Machine-learning estimates (not first-principles results)

crystal & space group & functional & plasma frequency [eV] \\
\hline
Co4FeMn3 & P-4m2 & ML-r2SCAN & 3.89 \\
Al5Ca6Sr6Zn5 & Pmmm & ML-r2SCAN & 2.36 \\